Calculated results with some random noise added

compound  space group  system  method  remark  result
Al2O3  C2/m  Zn migration by the vacancy mechanism, θ-phase, on Al's site, paired with a vacancy of Al, charge -4  approximate r2SCAN meta-GGA  The guest and the vacancy have formal charges of one sign, so they may repel, and be kept together only by the definition  E_mig along [0 1 0] 1.62 eV
InP  F-43m  Al migration by the vacancy mechanism, zinc-blende, on In's site, paired with a vacancy of In, charge -3  approximate HSE06 hybrid DFT  -  Em (3D) 2.47 eV
GaAs  F-43m, No. 216  Ni hopping between interstitial positions, zinc-blende, q = 0  approximate HSE06 hybrid DFT  -  Em (3D) 1.15 eV
Si2N2O  Cmc21, No. 36  Be hopping between interstitial positions, orthorhombic, q = +2  approximate r2SCAN meta-GGA  -  E_mig along [0 0 1] 0.98 eV
AlN  P63mc  Zn migration by the interstitial mechanism, wurtzite, charge +2  approximate r2SCAN meta-GGA  -  migration barrier within the (0 0 1) plane 0.99 eV
YF3  Pnma  Ni migration by the interstitial mechanism, orthorhombic, charge 0  approximate r2SCAN meta-GGA  -  E_mig along [0 1 0] 0.4 eV
ZnS  F-43m, No. 216  Ta hopping between interstitial positions, zinc-blende, q = +2, unpaired electrons: 3  approximate HSE06 hybrid DFT  If the spin changes on the way, to 1 unpaired electrons, the barrier in r2SCAN could be as low as 1.21 eV; If the spin changes on the way, to 1 unpaired electrons, the barrier in HSE06 could be as low as 1.48 eV  Em (3D) 1.91 eV
BN  F-43m, No. 216  Mg hopping between interstitial positions, zinc-blende, q = +2  approximate r2SCAN meta-GGA  -  Em (3D) 0.8 eV
Ga2O3  C2/m, No. 12  diffusion of the Sc_Ga-v_Ga complex, β-phase, q = -3  approximate r2SCAN meta-GGA  r2SCAN's barrier changed by -0.47 eV from the smaller supercell to the larger, so it may not be converged in the cell's size  E_mig along [0 1 0] 1.41 eV
Co  P63/mmc, No. 194  diffusion of the Cu_Co-v_Co complex, hcp  approximate r2SCAN meta-GGA  -  Em (3D) 0.77 eV
LaAlO3  R-3c, No. 167  Ni hopping between interstitial positions, rhombohedral, q = +1, unpaired electrons: 1  approximate r2SCAN meta-GGA  -  Em (3D) 2.5 eV
SiGe  F-43m, No. 216  P hopping between interstitial positions, ordered zinc-blende, q = -1  approximate r2SCAN meta-GGA  -  Em (3D) 0.74 eV
ZrO2  P21/c  S migration by the vacancy mechanism, monoclinic, on O's site, paired with a vacancy of O, charge +2  approximate r2SCAN meta-GGA  -  migration barrier within the (1 0 0) plane 2.36 eV
Si3N4  P63/m, No. 176  Al hopping between interstitial positions, β-phase, q = +1  approximate HSE06 hybrid DFT  -  E_mig along [0 0 1] 0.5 eV
SrTiO3  I4/mcm, No. 140  Br hopping between interstitial positions, tetragonal, q = -1  approximate r2SCAN meta-GGA  r2SCAN's barrier changed by +0.34 eV from the smaller supercell to the larger, so it may not be converged in the cell's size  Em (3D) 1.95 eV
BAs  F-43m, No. 216  Au hopping between interstitial positions, zinc-blende, q = +1  approximate HSE06 hybrid DFT  -  Em (3D) 0.49 eV
ZrSiO4  I41/amd, No. 141  Sn hopping between interstitial positions, zircon-type, q = +4  approximate r2SCAN meta-GGA  In r2SCAN a form with the displaced host atom further from the guest, or the host further rearranged, lies up to 0.6 eV below the lowest compact form  E_mig along [0 0 1] 0.75 eV
SnO2  P42/mnm  vanadium migration by the interstitial mechanism, rutile, charge +3, unpaired electrons: 2  approximate HSE06 hybrid DFT  -  E_mig along [0 0 1] 0.43 eV
Si  Fd-3m  H migration by the interstitial mechanism, diamond-cubic, charge -1  approximate r2SCAN meta-GGA  -  Em (3D) 0.03 eV
GeO2  P42/mnm, No. 136  Mg hopping between interstitial positions, rutile, q = +2  approximate HSE06 hybrid DFT  -  E_mig along [0 0 1] 0.37 eV
MoS2  P63/mmc, No. 194  Na hopping between interstitial positions, bulk 2H, q = +1  approximate r2SCAN meta-GGA  r2SCAN's barrier changed by -0.16 eV from the smaller supercell to the larger, so it may not be converged in the cell's size  migration barrier within the (0 0 1) plane 0.91 eV
InGaAs2  P-4m2, No. 115  B hopping between interstitial positions, ordered zinc-blende, q = +1  approximate r2SCAN meta-GGA  -  migration barrier within the (0 0 1) plane 1.34 eV
HfZrO4  Pc, No. 7  Mg hopping between interstitial positions, ordered ferroelectric, q = +2  approximate HSE06 hybrid DFT  -  E_mig along [1 0 0] 2.5 eV
Pt  Fm-3m, No. 225  diffusion of the Cu_Pt-v_Pt complex, fcc  approximate r2SCAN meta-GGA  -  Em (3D) 0.6 eV